Surrogate-model predictions

SiC, P atom at an interstitial site in the +1 charge state, 4H by ML-r2SCAN => migration barrier 1.54 eV
Hf0.5Zr0.5O2 in hafnia's polar orthorhombic form, with Hf and Zr in alternate (001) planes, one As atom in place of a host O atom as a nearest neighbour of one Si atom in place of a host Hf atom by ML-predicted HSE06 => binding energy (positive if they attract) (As_O(+5) + Si_Hf(0) → As_O–Si_Hf(+5)) 2.9 eV